NbZn2Ga2Cu4S12 [Cmc2_1]; ML-r2SCAN meta-GGA; ρ_0 × λ: 58.5 ×10⁻¹⁶ Ω m²
NbP4Al5 [P4/mmm]; ML-r2SCAN meta-GGA; ρ_0 × λ: 19.1 ×10⁻¹⁶ Ω m²
In5Te3C5S2O30 [P-6m2]; ML-r2SCAN meta-GGA; ρ_0 × λ: 162 ×10⁻¹⁶ Ω m²
Y2MnGa4Ni3Ir6 [Cmcm]; ML-r2SCAN meta-GGA; ρ_0 × λ: 23.4 ×10⁻¹⁶ Ω m²
Rh2WZn [P4/mmm]; ML-r2SCAN meta-GGA; ρ_0 × λ: 8.4 ×10⁻¹⁶ Ω m²
Cu2ZnNiO5 [P6_3/m]; ML-r²SCAN+U; ρ_0 × λ: 43.6 ×10⁻¹⁶ Ω m²
UMgBi2 [I4/mmm]; ML-r²SCAN+rVV10; ρ_0 × λ: 32.3 ×10⁻¹⁶ Ω m²
Er2ZrNi2Pd2As4 [P4/nmm]; ML-r2SCAN meta-GGA; ρ_0 × λ: 25.4 ×10⁻¹⁶ Ω m²
Sr2AuSc6 [P-3m1]; ML-r2SCAN meta-GGA; ρ_0 × λ: 34.4 ×10⁻¹⁶ Ω m²
TaAg2 [P4/nmm]; ML-r2SCAN meta-GGA; ρ_0 × λ: 12.2 ×10⁻¹⁶ Ω m²
Ta4Nb5Pd2 [P-1]; ML-r2SCAN meta-GGA; ρ_0 × λ: 12.5 ×10⁻¹⁶ Ω m²
Mg3Fe3O8 [R-3m]; ML-r2SCAN meta-GGA; ρ_0 × λ: 59.5 ×10⁻¹⁶ Ω m²
Ti2RhGa [P4/mmm]; ML-r2SCAN meta-GGA; ρ_0 × λ: 10.8 ×10⁻¹⁶ Ω m²
PrRh2Si2 [Fddd]; ML-r2SCAN meta-GGA; ρ_0 × λ: 18.2 ×10⁻¹⁶ Ω m²
Ca5In5GaFe3 [P-6m2]; ML-r2SCAN meta-GGA; ρ_0 × λ: 28.4 ×10⁻¹⁶ Ω m²
Ba2NiReO6 [Fm-3m]; ML-r²SCAN+U; ρ_0 × λ: 55.9 ×10⁻¹⁶ Ω m²
La2Ni3Ge [Fmmm]; ML-r2SCAN meta-GGA; ρ_0 × λ: 26.4 ×10⁻¹⁶ Ω m²
CaPr2Al6 [P2/m]; ML-r2SCAN meta-GGA; ρ_0 × λ: 24.8 ×10⁻¹⁶ Ω m²
TiNi5Ga2 [I-4]; ML-r2SCAN meta-GGA; ρ_0 × λ: 19.8 ×10⁻¹⁶ Ω m²
Ba2VAuC [P4/mmm]; ML-r²SCAN+rVV10; ρ_0 × λ: 28.9 ×10⁻¹⁶ Ω m²
Ca5Rh2As [I4/mcm]; ML-r2SCAN meta-GGA; ρ_0 × λ: 39.7 ×10⁻¹⁶ Ω m²
In3PtZn2 [P4/mmm]; ML-r2SCAN meta-GGA; ρ_0 × λ: 10.8 ×10⁻¹⁶ Ω m²
Co2ZnSn [Fm-3m]; ML-r2SCAN meta-GGA; ρ_0 × λ: 14.5 ×10⁻¹⁶ Ω m²
Ti2HfSi6 [C222]; ML-r2SCAN meta-GGA; ρ_0 × λ: 14.7 ×10⁻¹⁶ Ω m²
TbPdZn [P-62m]; ML-r2SCAN meta-GGA; ρ_0 × λ: 15.1 ×10⁻¹⁶ Ω m²
CaLa9Ni3 [C2/m]; ML-r2SCAN meta-GGA; ρ_0 × λ: 31.0 ×10⁻¹⁶ Ω m²
Si3CoPt2 [Cmmm]; ML-r2SCAN meta-GGA; ρ_0 × λ: 17.7 ×10⁻¹⁶ Ω m²
Sr2Ca2LaScGa12 [Fm-3m]; ML-r2SCAN meta-GGA; ρ_0 × λ: 19.5 ×10⁻¹⁶ Ω m²
MnCoNi14 [Amm2]; ML-r2SCAN meta-GGA; ρ_0 × λ: 8.1 ×10⁻¹⁶ Ω m²
Y4In3Te9 [R-3m]; ML-r2SCAN meta-GGA; ρ_0 × λ: 75 ×10⁻¹⁶ Ω m²
Na16Sr15Sc5Cu4 [P4/mmm]; ML-r2SCAN meta-GGA; ρ_0 × λ: 40.6 ×10⁻¹⁶ Ω m²
Ca4Pd2Au3 [C2/m]; ML-r2SCAN meta-GGA; ρ_0 × λ: 21.0 ×10⁻¹⁶ Ω m²